These calculated values have been blurred a little, so none is exact

4H-SiC, complex of the B-on-Si substitution and one B atom in place of a host Si atom at nearest-neighbour separation
functional: approximate HSE06
binding energy (positive if they attract) (B_Si(0) + B_Si(0) → B_Si–B_Si(0)): 0.61 eV

wurtzite GaN, C_Ga-F_i pair
functional: approximate HSE06
remark: C_Ga–F_i can rearrange into a lower defect; F_i can rearrange into a lower defect
equilibrium binding energy at mid-gap: 1.14 eV